Properties predicted by machine learning.

We ran ML-r²SCAN on non-crystalline magnesium aluminum silicon hafnium oxynitride (Al/(Mg+Al+Si+Hf) = 0.29, Si/(Mg+Al+Si+Hf) = 0.19, Hf/(Mg+Al+Si+Hf) = 0.16, N/(N+O) = 0.5) (remark: a learned potential made the glass) and found that its static dielectric constant is 11.9.
We ran ML-r²SCAN on amorphous Cu58Ca21P21 oxide (remark: a learned potential made the glass) and found that its static dielectric constant is 10.8.
When the Ta₂B/Si(100) interface is calculated with ML-r2SCAN with HSE06 band edges (remark: this method failed a lab check), the electron barrier is 0.37 eV.
We ran ML-r2SCAN+rVV10 with HSE06 band edges on the Hᵢ defect in Ag₃Au₃Ta₂Te₈ (#160) (remark: further charges may be stable) and found that its transition level above valence band (+1/0) is 0.41 eV.